Estimated by a model fitted to DFT

I4/mcm Ta2Ni (101) deposited on Pm-3m ThRh3 (100) | surrogate r2SCAN+rVV10 | work of separation: 5.6 J/m2